* KTaS5 in P21/c, #14: ML-r2SCANh total (electronic + ionic) dielectric constant 8.9
* ScBeBP2O9 in C2/c, #15: ML-DFT-r2SCAN total (electronic + ionic) dielectric constant 7.9
* calcium borophosphate in P3221, #154: ML-DFT-r2SCAN total (electronic + ionic) dielectric constant 8.6
* strontium tetrafluoroborate in C2/m, #12: ML-DFT-r2SCAN total (electronic + ionic) dielectric constant 5.66